Calculated results with some random noise added

| formula | space group | case | method | remark | result |
|---|---|---|---|---|---|
| orthorhombic HfO2 | Pca2_1 | nearest-neighbor Sc_Hf–Ti_Hf pair | approximate HSE06 hybrid DFT | some electrons of Sc_Hf–Ti_Hf(-6) may be the host's own; Sc_Hf–Ti_Hf(-6) may not be converged | binding energy (positive if they attract) (Sc_Hf(-1) + Ti_Hf(-2) + 3 e⁻ → Sc_Hf–Ti_Hf(-6)) -0.11 eV |
| bulk 2H-WSe2 | P6_3/mmc | diffusion of interstitial nitrogen, neutral, unpaired electrons: 1 | approximate HSE06 hybrid DFT | - | migration barrier (within the (0 0 1) plane) 2.56 eV |
| θ-Al2O3 | C2/m | Ga on Al's site next to N on O's site | approximate HSE06 hybrid DFT | - | transition level above valence band (0/-1) 2.5 eV |
| hafnon (HfSiO4) | - | nearest-neighbor N_O–Ti_Hf pair | approximate HSE06 hybrid DFT | - | binding energy (positive if they attract) (between neutral defects) 0.72 eV |
| cubic Y2O3 | Ia-3 | nearest-neighbor Hf_Y–v_O pair | approximate HSE06 hybrid DFT | - | transition level above valence band (+2/+1) 3.36 eV |
| 4H-SiC | P63mc | Cl on C's site next to interstitial H | approximate HSE06 hybrid DFT | - | transition level below conduction band (0/-1) 0.42 eV |
| cubic Sc2O3 | Ia-3 | nearest-neighbor F_O–Zr_Sc pair | approximate HSE06 hybrid DFT | - | transition level above valence band (+1/0) 4.76 eV |
| monoclinic ZnGaInO4 | P2/m | nearest-neighbor N_O–Zn_Ga pair, chemically ordered alloy | approximate HSE06 hybrid DFT | the host may rearrange around N_O–Zn_Ga(+2); the host may rearrange around N_O(+3); N_O(+3) may not be converged | binding energy (positive if they attract) (N_O(+3) + Zn_Ga(-1) → N_O–Zn_Ga(+2)) 1.43 eV |